Properties predicted by machine learning for possibly hypothetical materials (not calculations):

Y4RuIr3 (space group I4/mmm), (111) surface; ML-DFT-r2SCAN; work function: 3.30 eV
delafossite PtCoO2(01-12)/orthorhombic AlTaO4(010); ML-r2SCAN+rVV10 (remark: this method failed a lab check); work of separation: 1.36 J/m²
largely disordered Zr3Rh on amorphous ZrO2; ML-DFT-r2SCAN (remark: a learned potential made the glass; this method failed a lab check); effective work function: 3.61 eV
a-As25S30Sb13Te32; ML-r2SCAN+rVV10 (remark: a learned potential made the glass); density: 4.67 g/cm³
Pt3Mg3Si4(321) slab (space group #229); ML-DFT-r2SCAN; surface energy: 1.27 J/m²
BiLi3As (space group #49); ML-PBEsol + spin-orbit coupling; resistivity at 300 K: 29.8 μΩ cm
Lu2SbNa2 (space group I4/mmm), (001) surface; ML-DFT-r2SCAN; work function: 2.45 eV
Ir (space group #225), cobalt dissolved at low concentration; ML-DFT-r2SCAN; heat of solution from its element: 0.12 eV
Sr3Y3Mg3P7 (space group P-1); ML-GW (G₀W₀@r2SCAN); estimated band gap: 1.65 eV
Sc3O2F5 (space group #62); ML-DFT-r2SCAN; electronic permittivity: 3.24
K0.5Ag0.5TaO3/NaTaO3 heterojunction (substrate: CaZr0.75Hf0.25O3(001)); an ML model of a dielectric-dependent hybrid + spin-orbit coupling (remark: this method failed a lab check); electron barrier from the first layer into the second: 0.24 eV
NbRuLi2O6 (space group #7); ML-DFT-r2SCAN; estimated band gap: 0.94 eV
ZnS0.375Se0.625/Zn0.75Mg0.25Se heterojunction (substrate: Ge(110)); ML-HSE06 + spin-orbit coupling (remark: this method failed a lab check); electron barrier from the first layer into the second: 0.14 eV
a-SiSrOxNy (Si:Sr = 54:46, O:N = 81:19); ML-r2SCAN+rVV10 (remark: a learned potential made the glass); density: 3.64 g/cm³
Cr4MgN5 (space group #12), neutral nitrogen monovacancy, at the N-rich extreme; ML-DFT-r2SCAN; formation energy: 1.39 eV
bilayer HfSiTe; ML-r2SCAN+rVV10 (remark: this method failed a lab check); work of separation: 0.442 J/m²
NiNb3La3O13 (space group #12); ML-r2SCAN+U; shear modulus: 70 GPa
Pt3Ni on amorphous Al2O3; ML-DFT-r2SCAN (remark: a learned potential made the glass; this method failed a lab check); effective work function: 5.20 eV
Hg5Ag2Li2GeBr14 (space group #148), bromine diffusion via vacancies, ion charge: -1, path: the easiest; ML-r2SCAN+rVV10 on a learned potential's paths; migration barrier: 0.54 eV
TlGa2Se4 (space group Imm2), (310) surface; ML-r2SCAN+rVV10; surface energy: 0.38 J/m²
In2Zr4N (space group #227); ML-DFT-r2SCAN; bulk modulus: 124 GPa
NbC on top of Si(001); ML-r2SCAN with HSE06 band edges (remark: this method failed a lab check); electron barrier: 0.38 eV
Co/HfSiO4; ML-DFT-r2SCAN (remark: a learned potential made the glass); unrelaxed work of separation: 1.18 J/m²
Li2Ag4P6O18·2H2O (space group P-1), (100) surface, from the bulk band edges; ML-DFT-r2SCAN; ionization potential: 6.22 eV
Ge2Te2S (space group #43); an ML model of an optimally tuned hybrid with spin-orbit coupling; estimated band gap: 2.11 eV
crystalline Hf3CdN4 on amorphous HfO2; ML-DFT-r2SCAN (remark: a learned potential made the glass); unrelaxed work of separation: 1.99 J/m²
ZnGeSb2 (space group #33); ML-DFT-r2SCAN; mean lattice thermal conductivity with one isotope of each element at 300 K by the Boltzmann equation in r2SCAN: 14.1 W/(m K)
NaSbO3/Sr0.5Pb0.5Zr0.75Ti0.25O3 heterojunction (substrate: GdScO3(001)); an ML model of a dielectric-dependent hybrid + spin-orbit coupling (remark: this method failed a lab check); electron barrier from the first layer into the second: 2.11 eV
Zn(100) slab (space group #225); ML-DFT-r2SCAN; surface energy: 0.68 J/m²
Pt7Hg6 (space group I-43m); ML-DFT-r2SCAN; shear modulus: 30.6 GPa
GaAs0.6875Sb0.3125/In0.1875Ga0.8125As0.625Sb0.375 heterojunction (substrate: In0.3Ga0.7As(110)); ML-HSE06 + spin-orbit coupling (remark: this method failed a lab check); electron barrier from the first layer into the second: -0.01 eV
RuCdBr2F4 (space group #12); ML-r2SCAN+rVV10; formation energy: -1.59 eV per atom